amorphous Si80B20 oxynitride with 71% N; ML-r2SCAN+rVV10 (remark: a learned potential made the glass); energy of formation from the elements: -1.48 eV atom⁻¹
melt-quenched amorphous silicon tantalum titanium oxide (Ta/(Si+Ta+Ti) = 0.32, Ti/(Si+Ta+Ti) = 0.16); ML-r2SCAN+rVV10 (remark: a learned potential made the glass); energy of formation from the elements: -3.02 eV atom⁻¹